orthorhombic intermetallic HfRuAl (space group Pnma, no. 62), neutral hafnium monovacancy (V_Hf), Hf-rich by ML-r2SCAN => formation energy 3.56 eV
trigonal magnesium indium iridium oxide MgInIrO6 (space group P-31c, no. 163), neutral oxygen monovacancy (V_O), O-rich by ML-r2SCAN => formation energy 0.93 eV
Sr6Au3N (space group P21/c), neutral N vacancy, N-rich by ML-r2SCAN => formation energy 1.82 eV
La2O3 (space group Ia-3), neutral La vacancy, La-rich by ML-r2SCAN => formation energy 12.80 eV
Sr2UFeS3O3 (space group R-3), neutral O vacancy, O-rich by ML-r2SCAN => formation energy 5.07 eV
hexagonal yttrium cobalt silicide YCo5Si3 (space group P6_3/m, no. 176), neutral silicon monovacancy (V_Si), Si-rich by ML-r2SCAN => formation energy 3.12 eV
monoclinic nickel gallium oxide NiGa17O18 (space group Cm, no. 8), neutral oxygen monovacancy (V_O), O-rich by ML-r2SCAN => formation energy 3.84 eV
Sc2Ge2Te5 (space group P-3m1), neutral Te vacancy, Te-rich by ML-r²SCAN+rVV10 => formation energy 2.28 eV
rhombohedral GeGaTe3 (space group R-3, no. 148), neutral gallium monovacancy (V_Ga), Ga-rich by ML-r²SCAN+rVV10 => formation energy 2.21 eV
tetragonal barium molybdenum oxide BaMo4O6 (space group P4/mmm, no. 123), neutral oxygen monovacancy (V_O), O-rich by ML-r2SCAN => formation energy 5.16 eV
monoclinic strontium tin carbide Sr2SnC3 (space group P2_1/m, no. 11), neutral tin monovacancy (V_Sn), Sn-rich by ML-r2SCAN => formation energy 1.70 eV
monoclinic Ag2CdSiS4 (space group Pc, no. 7), neutral silicon monovacancy (V_Si), Si-rich by ML-r2SCAN => formation energy 4.93 eV
monoclinic palladium tin sulfide PdSnS3 (space group C2/m, no. 12), neutral palladium monovacancy (V_Pd), Pd-rich by ML-r²SCAN+rVV10 => formation energy 2.75 eV
cubic HfOS (space group P2_13, no. 198), neutral hafnium monovacancy (V_Hf), Hf-rich by ML-r2SCAN => formation energy 11.95 eV
monoclinic cesium bismuth sulfide Cs2Bi4S7 (space group P2_1/m, no. 11), neutral sulfur monovacancy (V_S), S-rich by ML-r²SCAN+rVV10 => formation energy 1.82 eV
TaNiRhIr (space group Pmmm), neutral Ir vacancy, Ir-rich by ML-r2SCAN => formation energy 2.89 eV
orthorhombic RbMn(HPO3)2 (space group Cmc2_1, no. 36), neutral rubidium monovacancy (V_Rb), Rb-rich by ML-r²SCAN+U => formation energy 4.34 eV
cubic GdCu6O8Cl (space group Fm-3m, no. 225), neutral oxygen monovacancy (V_O), O-rich by ML-r2SCAN => formation energy 2.23 eV
monoclinic SrAlSiN3 (space group Cc, no. 9), neutral nitrogen monovacancy (V_N), N-rich by ML-r2SCAN => formation energy 5.19 eV
orthorhombic intermetallic Ti3MoAl (space group Cmcm, no. 63), neutral molybdenum monovacancy (V_Mo), Mo-rich by ML-r2SCAN => formation energy 2.56 eV
monoclinic W6CS2 (space group C2/m, no. 12), neutral carbon monovacancy (V_C), C-rich by ML-r2SCAN => formation energy 0.96 eV
orthorhombic AgSbO(SeO3)2 (space group Cmcm, no. 63), neutral oxygen monovacancy (V_O), O-rich by ML-r²SCAN+rVV10 => formation energy 2.01 eV
tetragonal CaLu3Si8Ru8 (space group I4/mmm, no. 139), neutral lutetium monovacancy (V_Lu), Lu-rich by ML-r2SCAN => formation energy 4.64 eV
monoclinic C13H12N4O3S (space group P2_1/m, no. 11), neutral nitrogen monovacancy (V_N), N-rich by ML-r2SCAN => formation energy 0.64 eV